Estimated by a model fitted to DFT

[estimated r²SCAN+rVV10] Al(110) grown on LaAsTe(101) (remark: this method failed a lab check: work of separation): work of separation = 0.77 J/m²
[estimated r²SCAN+rVV10] cubic SrZrO₃(100) grown on Ba₂CaWO₆(110): work of separation = 2.68 J/m²
[estimated r²SCAN+rVV10] FeAl₃Si₂(001) grown on MoO₃(100) (remark: this method failed a lab check: work of separation): work of separation = 2.73 J/m²
[estimated r²SCAN+rVV10] TaN(10-10) [P-62m] grown on IrGe(001): work of separation = 3.35 J/m²
[estimated r²SCAN+rVV10] I4/mmm TaNi2(112) on P63/mmc Dy(0001): work of separation = 3.89 J/m²
[estimated r²SCAN+rVV10] Y₂BiO₂(103) grown on Mo₂B(101): work of separation = 2.23 J/m²
[estimated r²SCAN+rVV10] TiRu(110) grown on TbNiSb(110) (remark: this method failed a lab check: work of separation): work of separation = 3.46 J/m²
[estimated r²SCAN+rVV10] P42/nmc Nb4O5(201) on Fm-3m Li2S(111) (remark: this method failed a lab check: work of separation): work of separation = 0.89 J/m²